* SrSbF6 (R-3, rhombohedral): ML-HSE electronic contribution to the dielectric constant 2.10
* amorphous zirconium strontium hafnium germanium oxynitride (Sr/(Zr+Sr+Hf+Ge) = 0.19, Hf/(Zr+Sr+Hf+Ge) = 0.11, Ge/(Zr+Sr+Hf+Ge) = 0.11, N/(N+O) = 0.32): ML-r2SCAN+rVV10 (remark: a learned potential made the glass) Young's modulus E 114 GPa
* amorphous aluminum oxynitride (N/(N+O) = 0.33): ML-r2SCAN+rVV10 (remark: a learned potential made the glass) gravimetric density 3.10 g/cc
* amorphous S69Ge22Al9 oxide: ML-r2SCAN+rVV10 (remark: a learned potential made the glass) gravimetric density 3.03 g/cc
* a-SiO2/(Sn,Zr)Ox/a-HfO2 (Sn:Zr = 75:25 in the interlayer): ML-r²SCAN (remark: a learned potential made the glass; this method failed a lab check; the HfO2 is largely crystalline) ΔVT -0.057 V
* amorphous aluminum silicon oxynitride (Si/(Al+Si) = 0.33, N/(N+O) = 0.33): ML-r²SCAN (remark: a learned potential made the glass) estimated Eg (with band tails) 3.32 eV
* CsBaP (F-43m, cubic): ML-GW (G₀W₀@HSE06) estimated bandgap energy 2.04 eV
* Mg3Ga (Pm-3m, cubic), (210) surface: ML-r²SCAN work function φ 3.78 eV
* Ba4ErAuGa6Se10S6 (Pm, monoclinic), (010) surface: ML-r²SCAN γ_surf 0.42 J/m2
* K2HgHfF8 (I-4m2): ML-r2SCAN+U estimated bandgap energy 4.24 eV
* amorphous Ga55Sn45 oxide: ML-r²SCAN (remark: a learned potential made the glass) low-frequency dielectric constant 13.2
* a-Se0.46Sn0.23As0.19Ge0.12: ML-r2SCAN+rVV10 (remark: a learned potential made the glass) Young's modulus E 24.8 GPa